formula & method & remark & density [g/cc] \\
\hline
non-crystalline Al$_{0.5}$Y$_{0.42}$Ta$_{0.08}$O$_x$N$_y$ (N/(N+O) = 0.5) & ML-r2SCAN+rVV10 & a learned potential made the glass & 4.71 \\
non-crystalline Ti$_{0.71}$Al$_{0.16}$Li$_{0.13}$O$_x$N$_y$ (N/(N+O) = 0.12) & ML-r2SCAN+rVV10 & a learned potential made the glass & 3.77 \\
non-crystalline ZrO$_2$-HfO$_2$-La$_2$O$_3$ (28.6 mol% HfO$_2$ and 5.8 mol% La$_2$O$_3$, balance ZrO$_2$) & ML-r2SCAN+rVV10 & a learned potential made the glass & 6.65 \\
a-Ca$_{36}$Ni$_5$Ti$_{39}$Zr$_{20}$ & ML-DFT-r2SCAN & a learned potential made the glass & 3.33 \\